# Approximate values from a learned model for materials that may not exist (not calculations)

[ML-r2SCAN+rVV10] 2L-Zr5P2Te4 (remark: this method failed a lab check): interlayer separation energy = 0.381 J/m2
[ML-r2SCAN+rVV10] 2L-Ca3Cu2O4Br2 (remark: this method failed a lab check): interlayer separation energy = 0.301 J/m2
[ML-r2SCAN+rVV10] bilayer Nb2Se2O7F2 (remark: this method failed a lab check): interlayer separation energy = 0.464 J/m2
[ML-r2SCAN+rVV10] 2L-InTeBr (remark: this method failed a lab check): interlayer separation energy = 0.203 J/m2
[ML-r2SCAN+rVV10] 2L-CuSe2Cl (remark: this method failed a lab check): interlayer separation energy = 0.284 J/m2
[ML-r2SCAN+rVV10] 2L-MnI2 (remark: this method failed a lab check): interlayer separation energy = 0.198 J/m2
[ML-r2SCAN+rVV10] 2L-MnSb2Cl12 (remark: this method failed a lab check): interlayer separation energy = 0.198 J/m2
[ML-r2SCAN+rVV10] 2L-ScZr3 (remark: this method failed a lab check): interlayer separation energy = 0.366 J/m2